Calculated results with some random noise added

With approximate HSE06, we obtain for a complex of a C_O substitution and F replacing an O atom in bixbyite In2O3 a +1/-1 thermodynamic level below the CBM of -0.27 eV.